Task: estimate the ML-DFT-r2SCAN result for the (101) facet of AgTaO3 (silver tantalate) in Pnma, orthorhombic.
Answer: γ_surf 0.9 J/m^2

Q: What does ML-DFT-r2SCAN give for the (100) facet of Ba5Ge3B18C3 in P4/ncc, tetragonal?
A: The γ_surf is 1.2 J/m^2.